These calculated values have been blurred a little, so none is exact

Calculations on the N_{O}-Al_{Ti} complex in anatase titania (No. 141) with approximate DFT-HSE06 (remark: Al_Ti–N_O(+6) may not be converged) yield an association energy for Fermi energy at mid-gap (positive = bound) of 1.07 eV.
Calculations on the Si_{N}-Mg_{Si} complex in beta-silicon nitride with approximate DFT-HSE06 yield an association energy for Mg_{Si} (q = -2) + Si_{N} (q = 0) -> (Mg_{Si}–Si_{N}) (q = -2) (positive = bound) of -0.21 eV.